Machine-learning estimates for known or invented materials.

| crystal | space group | method | remark | predicted E<sub>gap</sub> [eV] |
|---|---|---|---|---|
| CsK<sub>2</sub>TlO<sub>3</sub> | C2/m, No. 12 | ML-HSE06 hybrid DFT | - | 2.8 |
| U<sub>2</sub>WN<sub>2</sub> | P-1, No. 2 | ML-HSE06 hybrid DFT | - | 0.0 |
| ZrSi<sub>2</sub>P<sub>2</sub>N<sub>2</sub> | P6<sub>1</sub>22, No. 178 | ML-HSE06 hybrid DFT | - | 0.5 |
| Er<sub>2</sub>ZrCo<sub>3</sub>B<sub>8</sub> | Amm2, No. 38 | ML-HSE06 hybrid DFT | 4f levels left out | 0.0 |
| BaBi<sub>2</sub> | Cmcm, No. 63 | ML-HSE06 hybrid DFT | - | 0.0 |
| Rb<sub>2</sub>ScUS<sub>4</sub> | P2/m, No. 10 | ML-HSE06 hybrid DFT | - | 0.6 |
| Sr<sub>2</sub>In<sub>4</sub>Hg<sub>3</sub>S<sub>9</sub> | P1, No. 1 | ML-HSE06 hybrid DFT | - | 2.1 |
| Mg30Zn8HfO40 | P3 | ML-HSE06 hybrid DFT | - | 4.6 |
| Ca<sub>3</sub>La<sub>2</sub>Ga<sub>4</sub>O<sub>12</sub> | Cm, No. 8 | ML-HSE06 hybrid DFT | - | 5.0 |
| LaTa<sub>3</sub>O<sub>9</sub> | C2/m, No. 12 | ML-HSE06 hybrid DFT | - | 3.8 |
| LaPdAuGe | P6<sub>3</sub>mc, No. 186 | ML-HSE06 hybrid DFT | - | 0.0 |
| RbGe<sub>3</sub>N<sub>4</sub> | P-6, No. 174 | ML-HSE06 hybrid DFT | - | 2.7 |